Estimates, from a fitted model

Columns: ML-estimated band gap E_g [eV]; ML-estimated thermal conductivity κ [W/(m K)]; ML-estimated Debye temperature [kelvins]; ML-estimated shear modulus [GPa]; ML-estimated melting point [K]
In2YbAg3Se4: 0.90 0.57 170 19.8 1158
Li0.8Zn0.2Ge1.3Ga0.7N3: 3.52 15.0 620 89 1644
InBiTe3: 0.29 0.56 149 14.6 855
EuTi₀.₉₇Nb₀.₀₃O₃: 1.39 3.98 535 100 2210
Sm₂EuNbO₇: 3.29 1.34 415 74 2227
LiCoBO₃: 3.61 3.88 570 49.2 1384
Li₂CrCuBr₂O₄: 1.82 2.16 259 15.9 854
CsYCdO₃: 3.75 1.84 290 35.1 1640
Ca2NiSO6: 4.23 2.97 488 47.7 1630
K₀.₀₈Cs₀.₉₂NiCl₃: 3.46 0.88 184 9.8 1001
PrCrSe₃ (Pnma, no. 62): 0.72 1.43 271 39.6 1667
KBi₀.₁Sb₀.₉S₂O₈: 4.24 1.55 279 16.0 820
NaMgP: 1.88 4.54 432 26.4 1365
Na2Cd3Sn2Hg4S12: 2.20 0.64 182 14.7 1029
Sc₃La₃TeCdSe₉: 1.27 0.92 239 30.1 1600
Ag₂CdSiTe₄ (I4̄2m, no. 121): 1.35 0.63 164 14.7 978
Zn₀.₆Cd₁.₄BiVO₆: 2.64 1.37 302 31.8 1169
Zn₁.₅₇Cd₁.₄₃P₂: 1.00 2.16 265 29.1 1168
Sr₃Cr₀.₉₈P₀.₀₂H₀.₂₂N₃: 0.69 2.05 325 34.0 1499
Cs₄ZrTe₄: 2.53 0.497 104 5.6 1092
Dy₀.₂₈La₀.₇₂VO₄: 3.39 3.93 382 40.9 1849
Ce2CCl2: 0.72 2.08 230 21.1 1513
Pr0.16Lu0.84VO4: 3.61 6.4 400 52 1998
YNiOSe: 0.92 3.78 271 38.1 1668